Predictions of a model fitted to DFT for materials that may not exist (not first-principles results):

Calculations on the junction between NaTa0.75Nb0.25O3 and strontium stannate, pseudomorphic on CaHf0.25Sn0.75O3(001) with an ML model of a dielectric-dependent hybrid + spin-orbit coupling (remark: this method failed a lab check) yield an E_v(first layer) - E_v(second layer) of 0.54 eV.

Calculations on the junction between potassium tantalate and potassium tantalate, pseudomorphic on PrScO3(001) with an ML model of a dielectric-dependent hybrid + spin-orbit coupling (remark: this method failed a lab check) yield an E_v(first layer) - E_v(second layer) of 0.00 eV.

With an ML model of a dielectric-dependent hybrid + spin-orbit coupling, we obtain for the junction between lead titanate and PbTi0.75Ge0.25O3, pseudomorphic on KTaO3(001) (remark: this method failed a lab check) an E_v(first layer) - E_v(second layer) of 0.07 eV.

With an ML model of a dielectric-dependent hybrid + spin-orbit coupling, we obtain for β-Al0.75In0.25GaO3/β-Al1.5Ga0.5O3 on β-Ga2O3(001) (remark: this method failed a lab check) an E_v(first layer) - E_v(second layer) of 0.25 eV.

With an ML model of a dielectric-dependent hybrid + spin-orbit coupling, we obtain for the junction between La0.5Y0.5ScO3 and lanthanum aluminate, pseudomorphic on SrTiO3(001) (remark: this method failed a lab check) an E_v(first layer) - E_v(second layer) of -0.02 eV.

With an ML model of a dielectric-dependent hybrid + spin-orbit coupling, we obtain for the junction between Na0.5K0.5TaO3 and strontium hafnate, pseudomorphic on KNbO3(001) (remark: this method failed a lab check) an E_v(first layer) - E_v(second layer) of 0.25 eV.

With an ML model of a dielectric-dependent hybrid + spin-orbit coupling, we obtain for the junction between Ba0.5Pb0.5TiO3 and SrHf0.25Sn0.75O3, pseudomorphic on GdScO3(001) (remark: this method failed a lab check) an E_v(first layer) - E_v(second layer) of 1.56 eV.

Calculations on the junction between β-(Al0.375Ga0.625)2O3 and β-Al1.25In0.5Ga0.25O3, pseudomorphic on β-Al1.25Ga0.75O3(010) with an ML model of a dielectric-dependent hybrid + spin-orbit coupling (remark: this method failed a lab check) yield an E_v(first layer) - E_v(second layer) of 0.10 eV.

Calculations on the junction between potassium tantalate and lanthanum scandate, pseudomorphic on PbHfO3(001) with an ML model of a dielectric-dependent hybrid + spin-orbit coupling (remark: this method failed a lab check) yield an E_v(first layer) - E_v(second layer) of 0.17 eV.

With an ML model of a dielectric-dependent hybrid + spin-orbit coupling, we obtain for the junction between calcium stannate and KTa0.25Sb0.75O3, pseudomorphic on CaZr0.5Ge0.5O3(001) (remark: this method failed a lab check) an E_v(first layer) - E_v(second layer) of -0.10 eV.

With an ML model of a dielectric-dependent hybrid + spin-orbit coupling, we obtain for PbHf0.25Ti0.75O3/BaTiO3 on SrTiO3(001) (remark: this method failed a lab check) an E_v(first layer) - E_v(second layer) of 0.80 eV.

Calculations on K0.5Na0.5TaO3/BiGaO3 on KNbO3(001) with an ML model of a dielectric-dependent hybrid + spin-orbit coupling (remark: this method failed a lab check) yield an E_v(first layer) - E_v(second layer) of -0.93 eV.

Calculations on K0.5Ag0.5TaO3/AgTaO3 on KTa0.75Nb0.25O3(001) with an ML model of a dielectric-dependent hybrid + spin-orbit coupling (remark: this method failed a lab check) yield an E_v(first layer) - E_v(second layer) of -0.39 eV.

Calculations on the junction between La0.5Bi0.5InO3 and BaZr0.5Ti0.5O3, pseudomorphic on Ba0.5Sr0.5Sn0.25Ti0.75O3(001) with an ML model of a dielectric-dependent hybrid + spin-orbit coupling (remark: this method failed a lab check) yield an E_v(first layer) - E_v(second layer) of 0.91 eV.

With an ML model of a dielectric-dependent hybrid + spin-orbit coupling, we obtain for the junction between strontium titanate and KNb0.75Sb0.25O3, pseudomorphic on SrTiO3(001) (remark: this method failed a lab check) an E_v(first layer) - E_v(second layer) of 0.53 eV.

Calculations on the junction between β-Al0.25In0.25Ga1.5O3 and β-AlIn0.25Ga0.75O3, pseudomorphic on β-Ga2O3(010) with an ML model of a dielectric-dependent hybrid + spin-orbit coupling (remark: this method failed a lab check) yield an E_v(first layer) - E_v(second layer) of 0.09 eV.

Calculations on the junction between BaTi0.75Ge0.25O3 and lead metastannate, pseudomorphic on GdScO3(001) with an ML model of a dielectric-dependent hybrid + spin-orbit coupling (remark: this method failed a lab check) yield an E_v(first layer) - E_v(second layer) of -0.38 eV.

With an ML model of a dielectric-dependent hybrid + spin-orbit coupling, we obtain for β-AlGaO3/β-Al0.5In0.25Ga1.25O3 on β-Al1.25In0.5Ga0.25O3(010) (remark: this method failed a lab check) an E_v(first layer) - E_v(second layer) of -0.10 eV.

Calculations on the junction between Na0.5Ag0.5Ta0.5Nb0.5O3 and lanthanum aluminate, pseudomorphic on PbZr0.5Ge0.5O3(001) with an ML model of a dielectric-dependent hybrid + spin-orbit coupling (remark: this method failed a lab check) yield an E_v(first layer) - E_v(second layer) of 0.47 eV.

Calculations on BaTiO3/PbSnO3 on LaScO3(001) with an ML model of a dielectric-dependent hybrid + spin-orbit coupling (remark: this method failed a lab check) yield an E_v(first layer) - E_v(second layer) of -0.20 eV.

Calculations on the junction between β-Ga2O3 and β-Al0.75In0.5Ga0.75O3, pseudomorphic on β-AlGaO3(010) with an ML model of a dielectric-dependent hybrid + spin-orbit coupling (remark: this method failed a lab check) yield an E_v(first layer) - E_v(second layer) of -0.12 eV.

Calculations on Sr0.5Ca0.5HfO3/Ca0.5Pb0.5ZrO3 on SrHf0.25Ti0.75O3(001) with an ML model of a dielectric-dependent hybrid + spin-orbit coupling (remark: this method failed a lab check) yield an E_v(first layer) - E_v(second layer) of -1.58 eV.

Calculations on the junction between bismuth scandate and silver tantalate, pseudomorphic on NdGaO3(001) with an ML model of a dielectric-dependent hybrid + spin-orbit coupling (remark: this method failed a lab check) yield an E_v(first layer) - E_v(second layer) of 0.25 eV.

With an ML model of a dielectric-dependent hybrid + spin-orbit coupling, we obtain for the junction between SrZr0.25Ti0.75O3 and Na0.5Ag0.5NbO3, pseudomorphic on PbTiO3(001) (remark: this method failed a lab check) an E_v(first layer) - E_v(second layer) of -0.70 eV.

Calculations on the junction between β-(Al0.75In0.25)2O3 and β-Al0.5In0.25Ga1.25O3, pseudomorphic on β-Al0.5Ga1.5O3(010) with an ML model of a dielectric-dependent hybrid + spin-orbit coupling (remark: this method failed a lab check) yield an E_v(first layer) - E_v(second layer) of -0.33 eV.

Calculations on the junction between strontium stannate and sodium antimonate, pseudomorphic on CaTiO3(001) with an ML model of a dielectric-dependent hybrid + spin-orbit coupling (remark: this method failed a lab check) yield an E_v(first layer) - E_v(second layer) of 0.37 eV.

Calculations on the junction between strontium stannate and LaLu0.75Y0.25O3, pseudomorphic on Ba0.5Pb0.5ZrO3(001) with an ML model of a dielectric-dependent hybrid + spin-orbit coupling (remark: this method failed a lab check) yield an E_v(first layer) - E_v(second layer) of -0.83 eV.

With an ML model of a dielectric-dependent hybrid + spin-orbit coupling, we obtain for the junction between LaSc0.75Y0.25O3 and K0.5Ag0.5Ta0.5Nb0.5O3, pseudomorphic on Ba0.5Sr0.5TiO3(001) (remark: this method failed a lab check) an E_v(first layer) - E_v(second layer) of -0.31 eV.

With an ML model of a dielectric-dependent hybrid + spin-orbit coupling, we obtain for the junction between Sr0.5Ca0.5SnO3 and AgTa0.75Sb0.25O3, pseudomorphic on NaTaO3(001) (remark: this method failed a lab check) an E_v(first layer) - E_v(second layer) of -1.20 eV.

Calculations on the junction between K0.5Na0.5TaO3 and potassium tantalate, pseudomorphic on Ba0.5Pb0.5TiO3(001) with an ML model of a dielectric-dependent hybrid + spin-orbit coupling (remark: this method failed a lab check) yield an E_v(first layer) - E_v(second layer) of 0.01 eV.

With an ML model of a dielectric-dependent hybrid + spin-orbit coupling, we obtain for the junction between SrZr0.25Hf0.75O3 and lead metastannate, pseudomorphic on Sr0.5Ca0.5Hf0.25Sn0.75O3(001) (remark: this method failed a lab check) an E_v(first layer) - E_v(second layer) of -1.01 eV.

Calculations on the junction between K0.5Ag0.5TaO3 and KTa0.75Nb0.25O3, pseudomorphic on LSAT(001) with an ML model of a dielectric-dependent hybrid + spin-orbit coupling (remark: this method failed a lab check) yield an E_v(first layer) - E_v(second layer) of 0.58 eV.